A fitted model's guesses for possibly hypothetical materials (not calculations):

At the ML model of a dielectric-dependent hybrid + spin-orbit coupling level, the AgSbO3/PbTiO3 interface grown on KTaO3(001) (remark: this method failed a lab check) shows an E_v(AgSbO3) - E_v(PbTiO3) of -0.50 eV.

At the ML model of a dielectric-dependent hybrid + spin-orbit coupling level, the PbZrxTi1−xO3 (x = 0.75)/Sr0.5Pb0.5Hf0.25Ti0.75O3 interface grown on SrTiO3(001) (remark: this method failed a lab check) shows an E_v(PbZr0.75Ti0.25O3) - E_v(Sr0.5Pb0.5Hf0.25Ti0.75O3) of 0.02 eV.

According to an ML model of a dielectric-dependent hybrid + spin-orbit coupling, the BaxPb1−xSnO3 (x = 0.5)/BiAlxY1−xO3 (x = 0.5) interface grown on KNb0.75Sb0.25O3(001) (remark: this method failed a lab check) has an E_v(Ba0.5Pb0.5SnO3) - E_v(BiAl0.5Y0.5O3) of -0.50 eV.

At the ML model of a dielectric-dependent hybrid + spin-orbit coupling level, LaGaO3/Ca0.5Pb0.5SnO3 on Sr0.5Pb0.5TiO3(001) (remark: this method failed a lab check) shows an E_v(LaGaO3) - E_v(Ca0.5Pb0.5SnO3) of -0.86 eV.

According to an ML model of a dielectric-dependent hybrid + spin-orbit coupling, β-In0.25Ga1.75O3/β-AlIn0.5Ga0.5O3 on β-Al1.25Ga0.75O3(010) (remark: this method failed a lab check) has an E_v(β-In0.25Ga1.75O3) - E_v(β-AlIn0.5Ga0.5O3) of 0.00 eV.

According to an ML model of a dielectric-dependent hybrid + spin-orbit coupling, the CaxPb1−xGeO3 (x = 0.5)/KTaO3 interface grown on LaLuO3(001) (remark: this method failed a lab check) has an E_v(Ca0.5Pb0.5GeO3) - E_v(KTaO3) of 0.75 eV.

According to an ML model of a dielectric-dependent hybrid + spin-orbit coupling, BaHf0.25Sn0.75O3/LaScO3 on BaTiO3(001) (remark: this method failed a lab check) has an E_v(BaHf0.25Sn0.75O3) - E_v(LaScO3) of -0.67 eV.

At the ML model of a dielectric-dependent hybrid + spin-orbit coupling level, the SrZrxHf1−xO3 (x = 0.75)/KTaO3 interface grown on Sr0.5Pb0.5SnO3(001) (remark: this method failed a lab check) shows an E_v(SrZr0.75Hf0.25O3) - E_v(KTaO3) of -0.47 eV.

At the ML model of a dielectric-dependent hybrid + spin-orbit coupling level, BiAlO3/SrTiO3 on NdGaO3(001) (remark: this method failed a lab check) shows an E_v(BiAlO3) - E_v(SrTiO3) of 0.47 eV.

At the ML model of a dielectric-dependent hybrid + spin-orbit coupling level, Sr0.5Pb0.5Zr0.75Ti0.25O3/KNbO3 on Ba0.5Pb0.5Zr0.5Sn0.5O3(001) (remark: this method failed a lab check) shows an E_v(Sr0.5Pb0.5Zr0.75Ti0.25O3) - E_v(KNbO3) of 0.44 eV.

At the ML model of a dielectric-dependent hybrid + spin-orbit coupling level, β-Al0.5In0.5GaO3/β-Al0.5Ga1.5O3 on β-Ga2O3(001) (remark: this method failed a lab check) shows an E_v(β-Al0.5In0.5GaO3) - E_v(β-Al0.5Ga1.5O3) of 0.20 eV.

According to an ML model of a dielectric-dependent hybrid + spin-orbit coupling, SrTiO3/BaSnO3 on Ba0.5Pb0.5TiO3(001) (remark: this method failed a lab check) has an E_v(SrTiO3) - E_v(BaSnO3) of 0.91 eV.